These calculated values have been blurred a little, so none is exact

approximate hybrid DFT (HSE06) gives Cᵢ-Sc_{Si} in 4H-silicon carbide an association energy for Fermi level at the conduction band minimum (energy cost of separating the pair) of -0.3 eV.
approximate hybrid DFT (HSE06) predicts that N_{O}-Ge_{Zr} in monoclinic zirconia in #14 has a (+4/+3) level relative to the valence band maximum of 0.95 eV.
approximate hybrid DFT (HSE06) gives gallium diffusing interstitially in θ-alumina in #12 (1+ charge state) a migration barrier along [0 1 0] of 0.67 eV.
approximate hybrid DFT (HSE06) predicts that N_{O}-Al_{Si} in zircon-type ZrSiO₄ has an association energy for (Al_{Si}–N_{O})⁻¹ from Al_{Si}⁻¹ + N_{O}⁰ (energy cost of separating the pair) of -0.22 eV.
approximate hybrid DFT (HSE06) gives V_{Si}-Sn_{Si} in silicon (Si) an association energy for Fermi level at the valence band maximum (energy cost of separating the pair) of 0.98 eV.
approximate hybrid DFT (HSE06) predicts that La_{Zr}-F_{O} in monoclinic HZO (HfZrO₄) in #7 (ordered mixed crystal) has an association energy for (F_{O}–La_{Zr})⁺¹ from F_{O}⁺¹ + La_{Zr}⁰ (energy cost of separating the pair) of 0.72 eV.
approximate hybrid DFT (HSE06) gives lithium diffusing interstitially in α-quartz silica in #154 (1+ charge state) a migration barrier along [0 0 1] of 0.11 eV.
approximate hybrid DFT (HSE06) predicts that Mo_{W}-Cl_{Se} in 2H-tungsten diselenide has an association energy for neutral pair from neutral constituents (energy cost of separating the pair) of 0.58 eV.
approximate hybrid DFT (HSE06) predicts that Sn_{Ga}-Ga_{As} in gallium arsenide (GaAs) (remark: Ga_As–Sn_Ga(0) can rearrange into a lower defect) has an association energy for neutral pair from neutral constituents (energy cost of separating the pair) of 2.33 eV.
approximate hybrid DFT (HSE06) gives carbon diffusing interstitially in orthorhombic yttrium fluoride in #62 (2- charge state, unpaired electrons: 2) a migration barrier along [0 0 1] of 1.14 eV.
approximate hybrid DFT (HSE06) predicts that Nᵢ-Ti_{Hf} in m-hafnium oxide (remark: Ti_Hf–N_i can rearrange into a lower defect; N_i can rearrange into a lower defect) has an association energy for (Ti_{Hf}–Nᵢ)⁺¹ from Ti_{Hf}⁰ + Nᵢ⁺¹ (energy cost of separating the pair) of 1.04 eV.
approximate hybrid DFT (HSE06) predicts that Ca on Al's site next to a vacancy of Al in wurtzite AlN in P63mc (remark: Ca_Al–v_Al(+2) can rearrange into a lower defect; the host may rearrange around Ca_Al–v_Al(+2); Ca_Al–v_Al can rearrange into a lower defect; v_Al can rearrange into a lower defect) has an association energy for (Ca_{Al}–V_{Al})⁺² from Ca_{Al}⁺¹ + V_{Al}⁺¹ (energy cost of separating the pair) of 2.19 eV.
approximate hybrid DFT (HSE06) predicts that In_{Ga}-Ca_{Ga} in gallium nitride (GaN) has a (+1/0) level relative to the valence band maximum of -0.02 eV.
approximate hybrid DFT (HSE06) gives Zn_{In}-Mg_{In} in indium phosphide (InP) a (0/-2) level's depth below the conduction band minimum of 0.76 eV.
approximate hybrid DFT (HSE06) gives Al on Ge's site next to P on Ge's site in diamond-cubic Ge in Fd-3m an association energy for (Al_{Ge}–P_{Ge})⁰ from Al_{Ge}⁻¹ + P_{Ge}⁺¹ (energy cost of separating the pair) of 1.07 eV.
approximate hybrid DFT (HSE06) gives Mg on Zn's site next to a vacancy of Ga in InGaZnO4 in P2/m (an ordered alloy) (remark: the host may rearrange around Mg_Zn–v_Ga(0)) a (0/-3) level relative to the valence band maximum of 1.96 eV.
approximate hybrid DFT (HSE06) gives Oᵢ-Ga_{In} in bixbyite indium oxide in #206 an association energy for (Ga_{In}–Oᵢ)⁺¹ from Ga_{In}⁰ + Oᵢ⁺¹ (energy cost of separating the pair) of 0.93 eV.
approximate hybrid DFT (HSE06) predicts that Hᵢ-V_{O} in magnesium oxide (MgO) (remark: the atom fills the vacancy) has an association energy for neutral pair from neutral constituents (energy cost of separating the pair) of 3.17 eV.
approximate DFT (r2SCAN) predicts that vanadium migration by the interstitial mechanism in SnO2 in P42/mnm (rutile, charge +4, unpaired electrons: 1) has a migration barrier along [0 0 1] of 0.24 eV.
approximate hybrid DFT (HSE06) gives Ti on Hf's site next to Y on Hf's site in HfSiO4 in I41/amd an association energy for (Ti_{Hf}–Y_{Hf})⁻³ from Ti_{Hf}⁻² + Y_{Hf}⁻¹ (energy cost of separating the pair) of -0.88 eV.
approximate hybrid DFT (HSE06) gives B_{N}-Al_{B} in h-boron nitride in #194 (remark: some electrons of Al_B(-2) may be the host's own) an association energy for Fermi level at the conduction band minimum (energy cost of separating the pair) of 0.21 eV.